These calculated values have been blurred a little, so none is exact.

The segregation energy (from the interior of Si0.75Ge0.25) for Pb substituting for Ge or Si at the Si<sub>0.75</sub>Ge<sub>0.25</sub>/Si(110) heterointerface (0.6 x 10^14 cm^-2) (remark: the alloy is an ordered stand-in), according to approximate r2SCAN meta-GGA, is -0.02 eV.
Method: approximate r2SCAN meta-GGA; property: segregation energy (from the interior of GaAs); structure: N in place of As at the interface of AlAs on GaAs(001) (0.78×10¹⁴ per cm²); value: about -1.2 eV.
Applied to germanium substituted for aluminum or gallium at the interface between Al<sub>0.25</sub>Ga<sub>0.75</sub>N and the GaN(0001) substrate (0.95 x 10^14 cm^-2), approximate r2SCAN meta-GGA gives the segregation energy (from the interior of GaN) as 0.1 eV.
Method: approximate HSE06 hybrid DFT; property: segregation energy (from the interior of GaN); structure: Bi in place of N at the interface of Al0.25Ga0.75N on GaN(0001) (2.85×10¹⁴ per cm²); value: about 0.00 eV.
For C in place of Ge or Si at the interface of Si on Si0.75Ge0.25(001) (1.66×10¹⁴ per cm²) (remark: the alloy is an ordered stand-in), the approximate r2SCAN meta-GGA segregation energy (from the interior of Si) is 0.0 eV.
For Ge on (001) Si with In substitution for either Ge or Si at the interface (1.69 x 10^14 cm^-2), we find the approximate r2SCAN meta-GGA segregation energy (from the interior of Si) to be -0.5 eV.
The segregation energy (from the interior of Si) obtained with approximate r2SCAN meta-GGA for the Ge/Si(001) heterojunction with H incorporated interstitially at the interface (1.69 x 10^14 cm^-2) is 0.00 eV.
With the approximate HSE06 hybrid DFT functional, the segregation energy (from the interior of In0.25Ga0.75As) for silicon substituted for gallium or indium at the interface between In<sub>0.25</sub>Ga<sub>0.75</sub>As and the GaAs(001) substrate (1.56 x 10^14 cm^-2) works out to -0.03 eV.
With approximate r2SCAN meta-GGA, the segregation energy (from the interior of Ge) for Ge on (111) Si with C substitution for either Ge or Si at the interface (0.65 x 10^14 cm^-2) is about -0.20 eV.
Within approximate HSE06 hybrid DFT, the segregation energy (from the interior of AlAs) for interstitial F at the AlAs/GaAs(001) interface (1.56 x 10^14 cm^-2) comes to -0.04 eV.
Applied to Cl as an interstitial at the interface of Si on Si0.75Ge0.25(001) (1.66×10¹⁴ per cm²) (remark: the alloy is an ordered stand-in), approximate HSE06 hybrid DFT gives the segregation energy (from the interior of Si0.75Ge0.25) as about -0.06 eV.
